Estimates, from a fitted model

compound | ML-estimated E_g [eV]
Ibca Ba3BV3O12: 3.04
Rb2AgCl3: 4.46
CdTe0.25Se0.75: 1.49
La3CeNb2O11: 2.89
Rb0.1Cs0.9Bi4Te6: 0.20
FeIn(BO3)2: 2.73
Mn3V4O13: 1.52
Rb2SnBr5.56I0.44: 2.35
Sn0.25Zr0.75O2: 5.00
Sr2.92Pb0.08Ti2O5F4: 3.45
R3 Ni3TeS6: 0.70
KTiNb2Se10: 0.93
Mo0.7Ti0.3N3: 1.78
Mn2Tl3Sc3SnS10: 1.56
barium nitride: 0.82
Rb6La2Ti3Pd2O14: 2.15